A machine-learned model estimated all of the following values to approximate the stated functional; they are not calculations or measurements. Some random noise has been added.

Within the surrogate r2SCAN approximation, the solute segregation energy (energy with the dopant at its preferred interface site less that with it in the semiconductor) for a single B interstitial in the interfacial region of amorphous Al0.5Ca0.5O0.91N0.23/Si3Ge(001) (remark: an idealized interface; a learned potential made the glass) takes the value -3.45 eV.
The short answer is that the surrogate r2SCAN segregation energy per atom (most stable interface position minus a position inside the semiconductor) for Sb on a host lattice site in the interfacial region of YSb/Si(001) (remark: an idealized interface) is -1.61 eV.
System: the As_Si substitutional defect at the interface of ErAs on SiGe(001) (remark: an idealized interface); functional: surrogate r2SCAN; best-site segregation energy (interface minus semiconductor interior): about -1.6 eV.
Within surrogate r2SCAN+rVV10, the work of separation (relaxed separated slabs minus the joined interface, per unit area, with the impurity on its preferred side) for CuPd(110) bonded to WO2(100) (tugarinovite structure) with 0.83 ML of P in between (remark: this method has passed no lab check, and failed one on pairs that react) comes to 1.6 J/m2.
